Predictions of a model fitted to DFT for real and hypothetical materials.

With ML-HSE06 + spin-orbit coupling, we obtain for In$_{0.6875}$Ga$_{0.3125}$As/In$_{0.1875}$Al$_{0.8125}$As$_{0.5}$Sb$_{0.5}$ on a (110) GaSb substrate (remark: this method failed a lab check) a conduction-band offset (In$_{0.1875}$Al$_{0.8125}$As$_{0.5}$Sb$_{0.5}$ minus In$_{0.6875}$Ga$_{0.3125}$As) of 1.29 eV.
With ML-HSE06 + spin-orbit coupling, we obtain for In$_{0.25}$Ga$_{0.75}$As$_{0.6875}$Sb$_{0.3125}$/In$_{0.875}$Al$_{0.125}$P on a (001) InP substrate (remark: this method failed a lab check) a conduction-band offset (In$_{0.875}$Al$_{0.125}$P minus In$_{0.25}$Ga$_{0.75}$As$_{0.6875}$Sb$_{0.3125}$) of 0.26 eV.
Calculations on Si$_{0.90625}$Sn$_{0.09375}$/Si$_{0.59375}$Ge$_{0.28125}$Sn$_{0.125}$ on a (001) Ge substrate with ML-HSE06 + spin-orbit coupling (remark: this method failed a lab check) yield a conduction-band offset (Si$_{0.59375}$Ge$_{0.28125}$Sn$_{0.125}$ minus Si$_{0.90625}$Sn$_{0.09375}$) of 0.31 eV.
Calculations on GaAs/In$_{0.1875}$Al$_{0.8125}$P on a (001) InP substrate with ML-HSE06 + spin-orbit coupling (remark: this method failed a lab check) yield a conduction-band offset (In$_{0.1875}$Al$_{0.8125}$P minus GaAs) of 0.18 eV.
Calculations on Hg$_{0.0625}$Zn$_{0.9375}$S$_{0.875}$Se$_{0.125}$/In$_{0.5}$Al$_{0.5}$As$_{0.0625}$P$_{0.9375}$ on a (001) ZnS$_{0.5}$Se$_{0.5}$ substrate with ML-HSE06 + spin-orbit coupling (remark: this method failed a lab check) yield a conduction-band offset (In$_{0.5}$Al$_{0.5}$As$_{0.0625}$P$_{0.9375}$ minus Hg$_{0.0625}$Zn$_{0.9375}$S$_{0.875}$Se$_{0.125}$) of -0.05 eV.
Calculations on CdSe$_{0.875}$Te$_{0.125}$/MgSe$_{0.3125}$Te$_{0.6875}$ on a (110) Zn$_{0.4375}$Cd$_{0.5625}$Te substrate with ML-HSE06 + spin-orbit coupling (remark: this method failed a lab check) yield a conduction-band offset (MgSe$_{0.3125}$Te$_{0.6875}$ minus CdSe$_{0.875}$Te$_{0.125}$) of 1.44 eV.
With ML-HSE06 + spin-orbit coupling, we obtain for AlN/In0.1875Al0.8125N on GaN(10−10) (remark: this method failed a lab check) a conduction-band offset (In$_{0.1875}$Al$_{0.8125}$N minus AlN) of -0.97 eV.
Calculations on GaAs0.6875Sb0.3125/InP on InP(001) with ML-HSE06 + spin-orbit coupling (remark: this method failed a lab check) yield a conduction-band offset (InP minus GaAs$_{0.6875}$Sb$_{0.3125}$) of 0.01 eV.
Calculations on Al0.375Ga0.625As/GaAs0.6875Sb0.3125 on GaSb(110) with ML-HSE06 + spin-orbit coupling (remark: this method failed a lab check) yield a conduction-band offset (GaAs$_{0.6875}$Sb$_{0.3125}$ minus Al$_{0.375}$Ga$_{0.625}$As) of -0.16 eV.
With ML-HSE06 + spin-orbit coupling, we obtain for AlAs$_{0.0625}$P$_{0.9375}$/ZnSe on a (001) GaAs substrate (remark: this method failed a lab check) a conduction-band offset (ZnSe minus AlAs$_{0.0625}$P$_{0.9375}$) of 0.29 eV.
With ML-HSE06 + spin-orbit coupling, we obtain for Ge$_{0.875}$Sn$_{0.125}$/In$_{0.875}$Al$_{0.125}$As$_{0.1875}$P$_{0.8125}$ on a (001) InP substrate (remark: this method failed a lab check) a conduction-band offset (In$_{0.875}$Al$_{0.125}$As$_{0.1875}$P$_{0.8125}$ minus Ge$_{0.875}$Sn$_{0.125}$) of 0.33 eV.
Calculations on AlAs/GaP$_{0.25}$Sb$_{0.75}$ on a (001) GaSb substrate with ML-HSE06 + spin-orbit coupling (remark: this method failed a lab check) yield a conduction-band offset (GaP$_{0.25}$Sb$_{0.75}$ minus AlAs) of -0.01 eV.
Calculations on Hg$_{0.5625}$Mg$_{0.4375}$Se/AlP on a (001) GaAs substrate with ML-HSE06 + spin-orbit coupling (remark: this method failed a lab check) yield a conduction-band offset (AlP minus Hg$_{0.5625}$Mg$_{0.4375}$Se) of 0.63 eV.
Calculations on Al$_{0.1875}$Ga$_{0.8125}$As$_{0.875}$P$_{0.125}$/AlAs$_{0.4375}$P$_{0.375}$Sb$_{0.1875}$ on a (001) GaAs substrate with ML-HSE06 + spin-orbit coupling (remark: this method failed a lab check) yield a conduction-band offset (AlAs$_{0.4375}$P$_{0.375}$Sb$_{0.1875}$ minus Al$_{0.1875}$Ga$_{0.8125}$As$_{0.875}$P$_{0.125}$) of -0.23 eV.
Calculations on GaAs$_{0.375}$P$_{0.625}$/MgS$_{0.875}$Se$_{0.0625}$Te$_{0.0625}$ on a (110) AlP substrate with ML-HSE06 + spin-orbit coupling (remark: this method failed a lab check) yield a conduction-band offset (MgS$_{0.875}$Se$_{0.0625}$Te$_{0.0625}$ minus GaAs$_{0.375}$P$_{0.625}$) of -0.10 eV.
With ML-HSE06 + spin-orbit coupling, we obtain for In$_{0.875}$Ga$_{0.125}$As/In$_{0.5}$Ga$_{0.5}$As on a (001) GaAs substrate (remark: this method failed a lab check) a conduction-band offset (In$_{0.5}$Ga$_{0.5}$As minus In$_{0.875}$Ga$_{0.125}$As) of 0.24 eV.
With ML-HSE06 + spin-orbit coupling, we obtain for In$_{0.5625}$Al$_{0.4375}$As/Al$_{0.875}$Ga$_{0.125}$As on a (110) Ge substrate (remark: this method failed a lab check) a conduction-band offset (Al$_{0.875}$Ga$_{0.125}$As minus In$_{0.5625}$Al$_{0.4375}$As) of 0.21 eV.
With ML-HSE06 + spin-orbit coupling, we obtain for Zn$_{0.0625}$Cd$_{0.9375}$Se/Hg$_{0.6875}$Cd$_{0.3125}$Se on a (001) InP substrate (remark: this method failed a lab check) a conduction-band offset (Hg$_{0.6875}$Cd$_{0.3125}$Se minus Zn$_{0.0625}$Cd$_{0.9375}$Se) of -0.81 eV.
With ML-HSE06 + spin-orbit coupling, we obtain for In$_{0.125}$Ga$_{0.875}$As$_{0.1875}$Sb$_{0.8125}$/In$_{0.0625}$Al$_{0.9375}$As$_{0.3125}$Sb$_{0.6875}$ on a (001) GaAs$_{0.3125}$Sb$_{0.6875}$ substrate (remark: this method failed a lab check) a conduction-band offset (In$_{0.0625}$Al$_{0.9375}$As$_{0.3125}$Sb$_{0.6875}$ minus In$_{0.125}$Ga$_{0.875}$As$_{0.1875}$Sb$_{0.8125}$) of 0.41 eV.
Calculations on GaN/In$_{0.125}$Al$_{0.875}$N on a (10$\bar{1}$0) Al$_{0.75}$Ga$_{0.25}$N substrate with ML-HSE06 + spin-orbit coupling (remark: this method failed a lab check) yield a conduction-band offset (In$_{0.125}$Al$_{0.875}$N minus GaN) of 0.46 eV.
Calculations on Al$_{0.75}$Ga$_{0.25}$As$_{0.9375}$P$_{0.0625}$/In$_{0.5625}$Al$_{0.4375}$P on a (001) ZnSe substrate with ML-HSE06 + spin-orbit coupling (remark: this method failed a lab check) yield a conduction-band offset (In$_{0.5625}$Al$_{0.4375}$P minus Al$_{0.75}$Ga$_{0.25}$As$_{0.9375}$P$_{0.0625}$) of -0.03 eV.
With ML-HSE06 + spin-orbit coupling, we obtain for AlAs$_{0.6875}$P$_{0.3125}$/Si$_{0.90625}$Sn$_{0.09375}$ on a (001) GaAs substrate (remark: this method failed a lab check) a conduction-band offset (Si$_{0.90625}$Sn$_{0.09375}$ minus AlAs$_{0.6875}$P$_{0.3125}$) of -0.26 eV.
With ML-HSE06 + spin-orbit coupling, we obtain for In0.3125Al0.6875P/GaAs0.8125Sb0.1875 on In0.1875Al0.8125P(001) (remark: this method failed a lab check) a conduction-band offset (GaAs$_{0.8125}$Sb$_{0.1875}$ minus In$_{0.3125}$Al$_{0.6875}$P) of 0.16 eV.
With ML-HSE06 + spin-orbit coupling, we obtain for In$_{0.75}$Al$_{0.1875}$Ga$_{0.0625}$As$_{0.75}$Sb$_{0.25}$/GaSb on a (110) In$_{0.125}$Ga$_{0.875}$Sb substrate (remark: this method failed a lab check) a conduction-band offset (GaSb minus In$_{0.75}$Al$_{0.1875}$Ga$_{0.0625}$As$_{0.75}$Sb$_{0.25}$) of 0.62 eV.